Properties predicted by machine learning.

With ML-DFT (r2SCAN), we obtain for InBi/AlN(10$\bar{1}$0) an interfacial energy per unit area (γ$_{int}$) of 2.1 J m-2. Calculations on Fm$\bar{3}$m KF(100) grown on Fddd RuAl$_{2}$(111) with ML-r2SCAN+rVV10 (remark: this method failed a lab check) yield a work of separation (WoS) of 0.6 J m-2.